Estimates, from a fitted model

# ML-estimated melting temperature [K]; ML-estimated indentation hardness [HV]; ML-estimated coefficient of thermal expansion [10⁻⁶/K]; ML-estimated enthalpy of formation ΔH_f [eV/atom]
Ga2Ba5O8 is 1900 470 13.4 -2.81
Nb7Te24I10 is 960 140 21.6 -0.34
K4MgBr6 is 870 30 39.1 -2.01
AlCa is 1200 210 19.3 -0.30
OsC2 (Pmmn) is 2200 2600 4.1 0.21
K2SeI6 is 660 63 41.7 -0.69
LaNdO3 is 2500 617 10.7 -3.74
Rb2CI6 is 590 59 41.8 -0.60
Mn2Rb3Br7 is 850 39 30.9 -1.67
W11Ti is 3100 778 5.2 -0.06
HfMoC2 is 3200 2000 6.9 -0.66
Ta2GaCl13 is 470 130 28.2 -1.44
Tl2Pb (Fm-3m) is 520 26 29.9 -0.02
SrB4S7 is 1200 611 10.6 -0.88
Pd6Y5Ta3 is 1600 400 11.6 -0.59
Bi2Te3WS2 is 960 120 13.6 -0.26
NbBr2 is 1200 170 21.0 -1.05
AlSe (Pm-3m) is 1300 230 17.6 -0.77
K4BW2Cl15 is 650 120 30.8 -1.54
ScInBiSbO7 is 1700 800 7.3 -2.14
Pb4Yb5 is 1300 140 18.6 -0.63
SrAs2 (I4/mmm) is 1300 300 15.1 -0.81
ZnHoSbO is 1700 460 13.8 -1.83
Sr2As (Pnma) is 1600 200 18.8 -1.03
AgTbP2Se6 is 1100 180 13.1 -0.69
Zn2Li4SrBr10 is 700 74 34.3 -1.71
PI3O is 430 120 29.1 -0.61
V2Se5 is 1100 220 15.0 -0.64
KP3 is 770 240 29.3 -0.31
W6Bi2O21 is 1200 608 6.5 -2.00
K2I6S is 700 73 39.4 -0.64
Cu2TeS3 is 830 280 12.6 -0.19